Surrogate-model predictions for known or invented materials (not calculations).

| Formula | Space group | System | Theory | Remark | Trap level E_t − E_v (0/-) [eV] |
|---|---|---|---|---|---|
| SnMgAg2S4 | No. 82 | substitutional N on the S site | ML-HSE06 | further charges may be stable | 0.8 |
| TlRh5S8 | C2/m | Tl vacancy | ML-r2SCAN+rVV10 with HSE06 band edges | further charges may be stable | 0.0 |
| YSrF5 | No. 15 | substitutional Mg on the Y site | ML-HSE06 | further charges may be stable | 1.6 |
| Sr(SCN)2 | C2/c | interstitial H | ML-HSE06 | further charges may be stable | 2.7 |
| Cd2HgTe3 | No. 36 | substitutional Li on the Cd site | ML-HSE06 | further charges may be stable | 0.0 |
| Ba3BO3P | No. 194 | substitutional N on the O site | ML-r2SCAN with HSE06 band edges | further charges may be stable | 0.6 |
| BeZnTe2 | No. 31 | substitutional Li on the Be site | ML-HSE06 | further charges may be stable | 0.0 |
| FeSe2 | No. 58 | substitutional N on the Se site | ML-r2SCAN with HSE06 band edges | further charges may be stable | 1.0 |
| Mg2BrH3 | No. 166 | Br self-interstitial | ML-r2SCAN+rVV10 with HSE06 band edges | further charges may be stable | 2.3 |
| SiS2 | R-3m | Ga on S's site | ML-r2SCAN+rVV10 with HSE06 band edges | further charges may be stable | 1.8 |
| Al2MgO4 | No. 62 | substitutional Ti on the Al site | ML-r2SCAN with HSE06 band edges | further charges may be stable | 6.2 |
| orthorhombic ZnCu2SiSe4 | - | substitutional Li on the Zn site | ML-r2SCAN with HSE06 band edges | further charges may be stable | 0.1 |
| C-type Lu2Si2O7 | - | substitutional N on the O site | ML-HSE06 | further charges may be stable | 2.8 |
| CuTb3SiSe7 | No. 173 | substitutional P on the Se site | ML-r2SCAN with HSE06 band edges | further charges may be stable; 4f levels left out | 0.6 |
| PtSe2 | No. 166 | Pt self-interstitial | ML-r2SCAN+rVV10 with HSE06 band edges | further charges may be stable | 0.8 |
| Al2TeSe2 | I41md | N on Te's site | ML-r2SCAN+rVV10 with HSE06 band edges | further charges may be stable | 0.8 |
| Ga3AgAs2Se2 | No. 115 | substitutional Sn on the As site | ML-DD-RSH-CAM | further charges may be stable | 0.5 |
| Fe2MgNaSbAs8 | No. 129 | antisite Sb on the Mg sublattice | ML-DD-RSH-CAM | further charges may be stable | 0.9 |
| Mg6AsPN2 | No. 155 | N self-interstitial | ML-r2SCAN with HSE06 band edges | further charges may be stable | 1.3 |
| CoLaN3 | No. 14 | substitutional Mg on the La site | ML-DD-RSH-CAM | further charges may be stable | 0.3 |
| cubic MgO2 | - | substitutional Co on the O site | ML-HSE06 | further charges may be stable | 4.2 |
| RhCuO2 | No. 166 | substitutional Co on the Rh site | ML-HSE06 | further charges may be stable | 0.9 |
| BaS2 | C2/c | P on S's site | ML-HSE06 | further charges may be stable | 1.5 |
| TeO2 | No. 43 | substitutional N on the Te site | ML-r2SCAN with HSE06 band edges | further charges may be stable | 1.4 |
| Os2Si3 | Pbcn | Ga on Si's site | ML-DD-RSH-CAM | further charges may be stable | 0.0 |
| BaGe2As2 | No. 105 | substitutional Si on the As site | ML-r2SCAN+rVV10 with HSE06 band edges | further charges may be stable | 0.1 |
| Cu2SrO2 | No. 141 | H at an interstitial site | ML-r2SCAN with HSE06 band edges | further charges may be stable | 2.1 |
| RbInSe2 | I-42d | N on Se's site | ML-r2SCAN+rVV10 with HSE06 band edges | further charges may be stable | 1.0 |
| chalcopyrite MgGeP2 | - | Ge self-interstitial | ML-HSE06 | further charges may be stable | 1.8 |
| La4Sc2Ta2WO17 | Pmn21 | Br on O's site | ML-HSE06 | further charges may be stable | 4.1 |
| HMgF3 | No. 194 | H vacancy | ML-r2SCAN with HSE06 band edges | further charges may be stable | 3.3 |
| TaSrF5 | No. 152 | F self-interstitial | ML-r2SCAN with HSE06 band edges | further charges may be stable | 0.9 |